Formula; Space group; Functional; Bulk/shear modulus ratio
CrRh2; Cmmm; ML-DFT (r2SCAN); 1.7
AgCuS3Ti; No. 149; ML-DFT (r2SCAN); 3.6
LaPdSi3; F-43m; ML-DFT (r2SCAN); 1.9
Zr2Ni3Y; P63/mmc; ML-DFT (r2SCAN); 3.0
Al2SrZr; No. 123; ML-DFT (r2SCAN); 1.7
AlBe2CsF2O3; No. 155; ML-DFT (r2SCAN); 1.5
AsBaNV4Zn; No. 187; ML-DFT (r2SCAN); 1.7
CuPtSbS2; R-3; ML-DFT (r2SCAN); 2.4
B2NNbSi6V10; No. 162; ML-DFT (r2SCAN); 1.5
Fe8Ge12SiSr2V4; No. 121; ML-DFT (r2SCAN); 1.4
CuLa2Sn; No. 38; ML-DFT (r2SCAN); 2.2
In2IrMg4Pd; No. 187; ML-DFT (r2SCAN); 3.0
BFeY; No. 129; ML-r²SCAN+rVV10; 1.7
AgLuPt2; No. 123; ML-DFT (r2SCAN); 2.5
BaIrO6V; No. 5; ML-DFT (r2SCAN); 2.7
BaYPdAu; Amm2; ML-DFT (r2SCAN); 2.6